Rough figures, taken from calculations and perturbed at random

According to approximate HSE06, a N(O)-Ta(Hf) pair in ferroelectric orthorhombic HfO2 (remark: some electrons of N_O–Ta_Hf(-4) may be the host's own; some electrons of N_O–Ta_Hf(-5) may be the host's own; N_O–Ta_Hf(-5) may not be converged) has an ε(-4/-5) − E_v of 5.38 eV.